Estimated by a model fitted to DFT

compound & space group & system & functional & remark & transition level below conduction band (0/-2) [eV] \\
\hline
monoclinic HfO2 & P21/c & As_Hf-Y_Hf pair & estimated HSE06 & shallow levels aren't counted & 2.17 \\